Compound	Symmetry	Case	Theory	Remark	Result
triclinic CsK₂RbMg₂H₈	P-1, #2	-	ML-r2SCAN meta-GGA	-	optical dielectric constant calculated with r2SCAN 2.8
Tl2CN2	I4/mmm	-	ML-r²SCAN, quasi-harmonic to first order	-	average linear CTE at 300 K (r2SCAN) 26 ppm/K
CuZn(110)/BiOBr monolayer	-	-	ML-r²SCAN+rVV10 with HSE06 band edges	this method failed a lab check	φBn -0.2 eV
interface of Cd₀.₇₅Hg₀.₂₅Se with AlSb (substrate: GaSb(110))	-	-	ML-HSE06 with spin–orbit coupling	this method failed a lab check	CBM of AlSb relative to Hg₀.₂₅Cd₀.₇₅Se 1.5 eV
hexagonal manganese niobium sulfide MnNb₃S₈	P6₃mc, #186	-	ML-r2SCAN meta-GGA	-	ωp 1.4 eV
CoSi₂(110)/PtTe₂ monolayer	-	-	ML-r²SCAN+rVV10	-	unrelaxed separation energy per unit area 1.2 J m-2
Rh2GeSb	Pmn21	(120) surface	ML-r2SCAN meta-GGA	-	r²SCAN adsorption energy of F -0.6 eV
Y4AuC2Sb	P-6m2	C and Au on each other's sites, charge: 0	ML-r2SCAN meta-GGA	-	E_f (close antisite pair) 1.7 eV
orthorhombic barium magnesium platinum oxide BaMgPt₂O₆	C222₁, #20	-	ML-HSE06 hybrid DFT	-	estimated band gap Eg 3.7 eV
orthorhombic thallium cadmium zirconium fluoride TlCdZrF₇	Cmcm, #63	-	ML-HSE06 hybrid DFT	-	estimated band gap Eg 6.3 eV
Sr2Pd3Ga5	Ibam	-	ML-r2SCAN meta-GGA	-	bulk modulus K 80 GPa
Ba8Au6Zn	R-3	neutral Ba vacancy, Ba-rich	ML-r2SCAN meta-GGA	-	formation energy 1.3 eV
amorphous As₀.₃₅Ge₀.₃₃Se₀.₃₂	-	-	ML-r²SCAN+rVV10	a learned potential made the glass	Young's modulus (Y) 31 GPa
amorphous CH (atomic ratio C:H = 72:28, mass density 2.062 g cm⁻³)	-	-	ML-r²SCAN+rVV10	a learned potential made the glass	formation energy 0.3 eV atom⁻¹
crystalline OsZn on amorphous HfO2	-	-	ML-r2SCAN meta-GGA	a learned potential made the glass	unrelaxed interfacial separation energy per unit area 1.6 J m-2
amorphous Ti₀.₇₄La₀.₂₆O₁.₈₇	-	-	ML-r²SCAN with HSE06's shift	a learned potential made the glass; this method failed a lab check	estimated E_Tauc 4.2 eV